A fitted model's guesses for materials that may not exist (not first-principles results):

ML-r2SCAN meta-GGA run on SnYSr₁₄ (011) [P2₁/c] finished: workfunction = 2.58 eV
ML-r2SCAN meta-GGA run on AlMg₂LiS₄ [Pmn2₁] finished: predicted E_g = 4.46 eV